Machine-learning estimates, not calculations

We ran ML-predicted r2SCAN+rVV10 on Sr(111)/LiF(110) (remark: this method failed a lab check: a work of adhesion's change between two substrates) and found that its interfacial cleavage energy is 0.52 J/m^2. We ran ML-predicted r2SCAN+rVV10 on MnPt(101)/GaPO<sub>4</sub>(0001) (remark: this method failed a lab check: work of separation) and found that its work of separation (WoS) is 1.81 J/m^2. When Imm2 Cu2SnTe3(010) on P4/nmm BaZrN2(001) is calculated with ML-predicted r2SCAN+rVV10 (remark: this method failed a lab check: work of separation), the work of separation (WoS) is 0.76 J/m^2. We ran ML-predicted r2SCAN+rVV10 on P213 PdGa(100) on C2/m Lu2Si2O7(010) (remark: this method failed a lab check: work of separation) and found that its work of separation (WoS) is 1 J/m^2. When Pnma ThSe2(101) on Pnma GeSe(100) is calculated with ML-predicted r2SCAN+rVV10, the work of separation (WoS) is 0.29 J/m^2. We ran ML-predicted r2SCAN+rVV10 on Bi(0001)/TiSi-terminated Ti<sub>5</sub>Si<sub>3</sub>(0001) (remark: this method has passed no lab check, and failed one on pairs that react) and found that its interfacial cleavage energy is 1.22 J/m^2. We ran ML-predicted r2SCAN+rVV10 on TiGe<sub>2</sub>(010)/LuMg(100) and found that its work of separation (WoS) is 2.89 J/m^2. We ran ML-predicted r2SCAN+rVV10 on MgSiAs<sub>2</sub>(110)/Bi<sub>2</sub>GeO<sub>5</sub>(110) and found that its work of separation (WoS) is 1.7 J/m^2. When Ca(001)/NbN(001) is calculated with ML-predicted r2SCAN+rVV10 (remark: this method has passed no lab check, and failed one on pairs that react), the interfacial cleavage energy is 1.35 J/m^2. We ran ML-predicted r2SCAN+rVV10 on TaSe<sub>3</sub>(001)/PdGa(110) and found that its work of separation (WoS) is 1.05 J/m^2. We ran ML-predicted r2SCAN+rVV10 on HfB<sub>12</sub>(111)/PrHg(111) and found that its work of separation (WoS) is 3.46 J/m^2. We ran ML-predicted r2SCAN+rVV10 on Nb<sub>5</sub>Si<sub>3</sub>(101)/In(101) and found that its work of separation (WoS) is 2.49 J/m^2. We ran ML-predicted r2SCAN+rVV10 on AlInP<sub>2</sub>(100) [zincblende (110)]/hexagonal BN(0001) and found that its work of separation (WoS) is 0.28 J/m^2. We ran ML-predicted r2SCAN+rVV10 on tetragonal YSi<sub>2</sub>(001)/CaZn<sub>2</sub>As<sub>2</sub>(10-11) (remark: this method failed a lab check: work of separation) and found that its work of separation (WoS) is 0.89 J/m^2. When Ti<sub>8</sub>Se<sub>3</sub>(001)/Fe<sub>3</sub>Si(110) is calculated with ML-predicted r2SCAN+rVV10, the work of separation (WoS) is 3.15 J/m^2. We ran ML-predicted r2SCAN+rVV10 on Ti<sub>2</sub>N(110)/SrSi<sub>6</sub>N<sub>8</sub>(110) (remark: this method failed a lab check: work of separation) and found that its work of separation (WoS) is 4.42 J/m^2. We ran ML-predicted r2SCAN+rVV10 on Ir<sub>3</sub>Si<sub>4</sub>(100)/LaGa<sub>2</sub>(10-12) and found that its work of separation (WoS) is 2.58 J/m^2. We ran ML-predicted r2SCAN+rVV10 on P-6m2 MoP(0001) on C2/m BaBiO3(111) (remark: this method failed a lab check: work of separation) and found that its work of separation (WoS) is 3.61 J/m^2. We ran ML-predicted r2SCAN+rVV10 on In(110)/Ti(10-10) and found that its work of separation (WoS) is 2.76 J/m^2. We ran ML-predicted r2SCAN+rVV10 on an orthorhombic Ag2BaSnSe4(001)/rhombohedral BaTiF6(01-12) junction and found that its work of separation (WoS) is 0.54 J/m^2. We ran ML-predicted r2SCAN+rVV10 on TiC(100)/Sm<sub>2</sub>O<sub>2</sub>Te(101) (remark: this method failed a lab check: work of separation) and found that its work of separation (WoS) is 0.93 J/m^2. We ran ML-predicted r2SCAN+rVV10 on CoB(001)/ZrCl<sub>2</sub>(0001) (remark: this method failed a lab check: work of separation) and found that its work of separation (WoS) is 0.45 J/m^2. We ran ML-predicted r2SCAN+rVV10 on Pm-3m ThTe(111) on P63/mmc Ta2GaC(0001) and found that its work of separation (WoS) is 2.9 J/m^2. We ran ML-predicted r2SCAN+rVV10 on MoN(10-10)/cubic CsPbBr<sub>3</sub>(110) (remark: this method failed a lab check: work of separation) and found that its work of separation (WoS) is 1.01 J/m^2.